Surrogate-model predictions

Calculations on the F_O-Lu_Zr complex in Hf0.5Zr0.5O2 in hafnia's polar orthorhombic form, with Hf and Zr in alternate (001) planes with estimated HSE06 (remark: shallow levels aren't counted) yield a transition level above valence band (+1/0) of 0.44 eV. Calculations on Fe occupying one Zr site with Sc on the Zr sublattice as its nearest neighbour in monoclinic ZrO2 (P21/c) with ML-HSE06 (remark: shallow levels aren't counted) yield a transition level above valence band (0/-1) of 1.12 eV. Calculations on the Y_Ga-Mn_i complex in alpha-GaN with ML-HSE06 (remark: shallow levels aren't counted) yield a +2/+1 level, VBM-referenced of 1.62 eV. Calculations on C at an interstitial site immediately neighbouring Al substituting for Ga in monoclinic Ga2O3 with ML-predicted HSE06 (remark: shallow levels aren't counted) yield a transition level above valence band (+1/0) of 3.34 eV. Calculations on a nearest-neighbor pair of a Cl_C substitution and a Bi atom occupying a Si site in 3C-SiC with ML-estimated HSE06 (remark: shallow levels aren't counted) yield a E(+3/+2) − E_VBM of 0.73 eV. With ML-HSE06, we obtain for the Zr_Al-Cu_i complex in α-Al2O3 (remark: shallow levels aren't counted) a +4/+3 thermodynamic level (from VBM) of 0.38 eV. With surrogate HSE06, we obtain for a nearest-neighbor pair of Sb on the Si site and a Lu atom occupying a Si site in silicon (remark: shallow levels aren't counted) an energy of the +2/+1 transition above the valence band top of 0.04 eV.